Surrogate-model predictions

We ran ML-predicted HSE06 on a Ga-on-Si substitution neighboring a Sn-on-Si substitution (Ga_Si–Sn_Si) in 3C-SiC and found that its E_b (positive means attraction) for neutral defects is -0.02 eV. We ran ML-predicted HSE06 on Te on O's site next to W on Hf's site in monoclinic HfO2 [P21/c] (remark: shallow levels aren't counted) and found that its trap level E_t − E_v (4-/3-) is 5.66 eV.